Surrogate-model predictions

| compound | space group | system | theory | migration barrier [eV] |
|---|---|---|---|---|
| wurtzite GaN | - | Br interstitial migration, q = +3 | ML-HSE06 | 1.46 |
| GeO2 | P3121 | Co migration by the interstitial mechanism, α-quartz, charge 0 | surrogate r2SCAN | 0.26 |
| monoclinic ZrO2 | - | V(Zr)-mediated Cd(Zr) diffusion, q = -6 | estimated r2SCAN | 2.16 |
| rutile SnO2 | - | N interstitial migration, q = +5 | estimated r2SCAN | 1.08 |
| zincblende ZnTe | - | V(Zn)-mediated Sb(Zn) diffusion, q = +1 | surrogate HSE06 | 1.71 |
| AlN | P63mc | Mn migration by the interstitial mechanism, wurtzite, charge +2 | estimated r2SCAN | 2.08 |
| C | Fd-3m | S migration by the interstitial mechanism, diamond-cubic, charge +2 | estimated HSE06 | 4.01 |
| zincblende BN | - | V(B)-mediated K(B) diffusion, q = -5 | surrogate HSE06 | 3.5 |
| zincblende AlAs | - | Zn interstitial migration, q = 0 | ML-r2SCAN | 0.83 |
| 4H-SiC | - | V(Si)-mediated Ru(Si) diffusion, q = -1 | surrogate r2SCAN | 3.57 |
| β-Ga2O3 | - | Sr interstitial migration, q = +2 | ML-estimated r2SCAN | 0.85 |
| La2O3 | P-3m1 | Na migration by the vacancy mechanism, hexagonal, on La's site, paired with a vacancy of La, charge -5 | ML-estimated HSE06 | 1.55 |
| bixbyite In2O3 | - | V(In)-mediated Fe(In) diffusion, q = -4 | ML-predicted HSE06 | 1.86 |
| zincblende InP | - | Ge interstitial migration, q = 0 | ML-HSE06 | 0.85 |
| rhombohedral LaAlO3 | - | Zr interstitial migration, q = +4 | ML-r2SCAN | 2.93 |
| fluorite-type CaF2 | - | Sn interstitial migration, q = +4 | surrogate r2SCAN | 2.67 |
| BeO | P63mc | Se migration by the vacancy mechanism, wurtzite, on O's site, paired with a vacancy of O, charge 0 | surrogate r2SCAN | 5.27 |
| garnet Y3Al5O12 | - | W interstitial migration, q = +1 | ML-HSE06 | 1.24 |
| diamond-cubic Si | - | Ti interstitial migration, q = -1 | ML-HSE06 | 1.78 |
| rocksalt ZrN | - | V(Zr)-mediated Ru(Zr) diffusion | estimated r2SCAN | 3.74 |
| Al2O3 | R-3c | Fe migration by the interstitial mechanism, corundum, charge +4 | estimated r2SCAN | 4.26 |
| zircon-type HfSiO4 | - | C interstitial migration, q = +2 | estimated r2SCAN | 1.99 |
| anatase TiO2 | - | Ni interstitial migration, q = 0 | ML-predicted r2SCAN | 0.68 |
| cuprite Cu2O | - | S interstitial migration, q = -2 | ML-r2SCAN | 0.38 |